amorphous Si49Al29Ti22 oxide by ML-HSE06 (remark: a learned potential made the glass) => predicted band gap including tail states 4.44 eV
a-GeAsTeS (atomic ratio Ge:As:Te:S = 16:34:22:28) by ML-r²SCAN+D3 (remark: a learned potential made the glass) => predicted gap without tail states 1.39 eV